Learned estimates of DFT results for real and hypothetical materials:

With ML-HSE06 + spin-orbit coupling, we obtain for the In0.75Ga0.25As0.875P0.125/AlGaSb (Al content 37.5%) heterojunction (substrate: InP(001)) (remark: this method failed a lab check) a CBO (Al0.375Ga0.625Sb relative to In0.75Ga0.25As0.875P0.125) of 0.97 eV. With ML-HSE06 + spin-orbit coupling, we obtain for the GaSb/Zn0.625Mg0.375Se0.1875Te0.8125 heterojunction (substrate: GaSb(001)) (remark: this method failed a lab check) a CBO (Zn0.625Mg0.375Se0.1875Te0.8125 relative to GaSb) of 0.46 eV. Calculations on InAs0.9375P0.0625/In0.625Ga0.375As0.8125P0.1875 on InP(001) with ML-HSE06 + spin-orbit coupling (remark: this method failed a lab check) yield a CBO (In0.625Ga0.375As0.8125P0.1875 relative to InAs0.9375P0.0625) of 0.16 eV. With ML-HSE06 + spin-orbit coupling, we obtain for AlN/Cd0.1875Zn0.8125O on GaN(10−10) (remark: this method failed a lab check) a CBO (Cd0.1875Zn0.8125O relative to AlN) of -1.58 eV. With ML-HSE06 + spin-orbit coupling, we obtain for the GaPSb (Sb content 62.5%)/AlAsSb (Sb content 87.5%) heterojunction (substrate: In0.5Al0.5As(001)) (remark: this method failed a lab check) a CBO (AlAs0.125Sb0.875 relative to GaP0.375Sb0.625) of 0.11 eV. With ML-HSE06 + spin-orbit coupling, we obtain for In0.0625Al0.9375As0.1875Sb0.8125/AlAs0.5Sb0.5 on InP(001) (remark: this method failed a lab check) a CBO (AlAs0.5Sb0.5 relative to In0.0625Al0.9375As0.1875Sb0.8125) of -0.02 eV. With ML-HSE06 + spin-orbit coupling, we obtain for MgS0.875Se0.125/In0.5Al0.5As0.0625P0.9375 on GaAs(110) (remark: this method failed a lab check) a CBO (In0.5Al0.5As0.0625P0.9375 relative to MgS0.875Se0.125) of -0.32 eV. Calculations on the Al0.3125Ga0.6875As0.875P0.125/In0.1875Al0.3125Ga0.5P heterojunction (substrate: GaAs(001)) with ML-HSE06 + spin-orbit coupling (remark: this method failed a lab check) yield a CBO (In0.1875Al0.3125Ga0.5P relative to Al0.3125Ga0.6875As0.875P0.125) of -0.22 eV. With ML-HSE06 + spin-orbit coupling, we obtain for the HgMgTe (Hg content 31.25%)/InAs0.4375P0.375Sb0.1875 heterojunction (substrate: CdTe(001)) (remark: this method failed a lab check) a CBO (InAs0.4375P0.375Sb0.1875 relative to Hg0.3125Mg0.6875Te) of -1.09 eV. With ML-HSE06 + spin-orbit coupling, we obtain for the GaAsP (P content 62.5%)/InAlP (In content 75%) heterojunction (substrate: GaAs(001)) (remark: this method failed a lab check) a CBO (In0.75Al0.25P relative to GaAs0.375P0.625) of -0.01 eV. Calculations on the GaAsSb (Sb content 87.5%)/AlGaSb (Al content 68.75%) heterojunction (substrate: InAs0.5P0.5(001)) with ML-HSE06 + spin-orbit coupling (remark: this method failed a lab check) yield a CBO (Al0.6875Ga0.3125Sb relative to GaAs0.125Sb0.875) of 0.33 eV. With ML-HSE06 + spin-orbit coupling, we obtain for the InGaN (In content 25%)/InN heterojunction (substrate: Al0.75Ga0.25N(0001)) (remark: this method failed a lab check) a CBO (InN relative to In0.25Ga0.75N) of -0.72 eV.